Estimates, from a fitted model

For each compound: ML-estimated bulk modulus [GPa]; ML-estimated melting point [kelvin]
Fe2CuGe3Te3Se3 is 37, 907
gallium silicide (GaSi2) is 78, 826
Mg0.99Al1.998Cr0.002Zn0.01O4 is 200, 2297
LiNi0.92Sb0.92As0.08 (F-43m, No. 216) is 76, 1153
zirconium iodide (Zr0.2I0.8) (P6/mmm, No. 191) is 11, 725
sodium copper fluoride (NaCuF4) is 40, 729
holmium bismuth iridium oxide (Ho1.79Bi0.21Ir2O7) is 200, 1898
Rb3PF6 is 17, 592